Output of a DFT surrogate for possibly hypothetical materials (not simulated directly)

Within ML-r2SCAN+rVV10, the VS4I bilayer (remark: this method failed a lab check) is found to have a work of adhesion (W_ad) of 0.26 J m⁻².
the Nb2AgTe4 bilayer was studied in ML-r2SCAN+rVV10 (remark: this method failed a lab check), where its work of adhesion (W_ad) equals 0.45 J m⁻².
Within ML-r2SCAN+rVV10, the NbS3 bilayer (remark: this method failed a lab check) is found to have a work of adhesion (W_ad) of 0.34 J m⁻².
Within ML-r2SCAN+rVV10, the TiSe2 bilayer (remark: this method failed a lab check) is found to have a work of adhesion (W_ad) of 0.33 J m⁻².
Within ML-r2SCAN+rVV10, the Ge2PdSe6 bilayer (remark: this method failed a lab check) is found to have a work of adhesion (W_ad) of 0.30 J m⁻².
the LiBrO2 bilayer was studied in ML-r2SCAN+rVV10 (remark: this method failed a lab check), where its work of adhesion (W_ad) equals 0.32 J m⁻².
bilayer GeTe was studied in ML-r2SCAN+rVV10 (remark: this method failed a lab check), where its work of adhesion (W_ad) equals 0.34 J m⁻².
the Ta2CoS4 bilayer was studied in ML-r2SCAN+rVV10 (remark: this method failed a lab check), where its work of adhesion (W_ad) equals 0.38 J m⁻².
Within ML-r2SCAN+rVV10, the NiC2N2Te2 bilayer (remark: this method failed a lab check) is found to have a work of adhesion (W_ad) of 0.26 J m⁻².
Within ML-r2SCAN+rVV10, the HfSiTe bilayer (remark: this method failed a lab check) is found to have a work of adhesion (W_ad) of 0.44 J m⁻².
Within ML-r2SCAN+rVV10, the SiTi2 bilayer (remark: this method failed a lab check) is found to have a work of adhesion (W_ad) of 0.40 J m⁻².
Within ML-r2SCAN+rVV10, bilayer TiNbS4 (remark: this method failed a lab check) is found to have a work of adhesion (W_ad) of 0.35 J m⁻².
Within ML-r2SCAN+rVV10, the AlSbTe3 bilayer (remark: this method failed a lab check) is found to have a work of adhesion (W_ad) of 0.26 J m⁻².
Within ML-r2SCAN+rVV10, bilayer Ta2NiS6 (remark: this method failed a lab check) is found to have a work of adhesion (W_ad) of 0.33 J m⁻².
the PbAs2Te4 bilayer was studied in ML-r2SCAN+rVV10 (remark: this method failed a lab check), where its work of adhesion (W_ad) equals 0.34 J m⁻².
Within ML-r2SCAN+rVV10, the MnTe bilayer (remark: this method failed a lab check) is found to have a work of adhesion (W_ad) of 0.32 J m⁻².
Within ML-r2SCAN+rVV10, the K2Hf(OH)6 bilayer (remark: this method failed a lab check) is found to have a work of adhesion (W_ad) of 0.45 J m⁻².
the V3SBr7 bilayer was studied in ML-r2SCAN+rVV10 (remark: this method failed a lab check), where its work of adhesion (W_ad) equals 0.22 J m⁻².
the ZrTe5 bilayer was studied in ML-r2SCAN+rVV10 (remark: this method failed a lab check), where its work of adhesion (W_ad) equals 0.27 J m⁻².
Within ML-r2SCAN+rVV10, the Mn2Ga2S5 bilayer (remark: this method failed a lab check) is found to have a work of adhesion (W_ad) of 0.27 J m⁻².
the Bi4Te3S3 bilayer was studied in ML-r2SCAN+rVV10 (remark: this method failed a lab check), where its work of adhesion (W_ad) equals 0.28 J m⁻².
the As2SO6 bilayer was studied in ML-r2SCAN+rVV10 (remark: this method failed a lab check), where its work of adhesion (W_ad) equals 0.31 J m⁻².
the Fe3Te4 bilayer was studied in ML-r2SCAN+rVV10 (remark: this method failed a lab check), where its work of adhesion (W_ad) equals 0.39 J m⁻².